{"compound": "InAlAs (In fraction 0.4375)/Al₀.₃₁₂₅Ga₀.₆₈₇₅As₀.₃₁₂₅P₀.₆₈₇₅ heterojunction, coherently strained to (001)-oriented GaAs", "method": "ML-HSE06 + SOC", "remark": "this method failed a lab check", "Ec(Al₀.₃₁₂₅Ga₀.₆₈₇₅As₀.₃₁₂₅P₀.₆₈₇₅) - Ec(In₀.₄₃₇₅Al₀.₅₆₂₅As) [eV]": -0.08}
{"compound": "In0.375Al0.625N/In0.1875Al0.6875Ga0.125N on ZnO(10−10)", "method": "ML-HSE06 + SOC", "remark": "this method failed a lab check", "Ec(In₀.₁₈₇₅Al₀.₆₈₇₅Ga₀.₁₂₅N) - Ec(In₀.₃₇₅Al₀.₆₂₅N) [eV]": 0.52}
{"compound": "InGaP (In fraction 0.625)/ZnSTe (Te fraction 0.4375) heterojunction, coherently strained to (001)-oriented GaAs₀.₅₆₂₅P₀.₄₃₇₅", "method": "ML-HSE06 + SOC", "remark": "this method failed a lab check", "Ec(ZnS₀.₅₆₂₅Te₀.₄₃₇₅) - Ec(In₀.₆₂₅Ga₀.₃₇₅P) [eV]": 0.39}
{"compound": "ZnMgS (Zn fraction 0.1875)/AlGaAs (Al fraction 0.5625) heterojunction, coherently strained to (001)-oriented GaP₀.₈₇₅Sb₀.₁₂₅", "method": "ML-HSE06 + SOC", "remark": "this method failed a lab check", "Ec(Al₀.₅₆₂₅Ga₀.₄₃₇₅As) - Ec(Zn₀.₁₈₇₅Mg₀.₈₁₂₅S) [eV]": -0.06}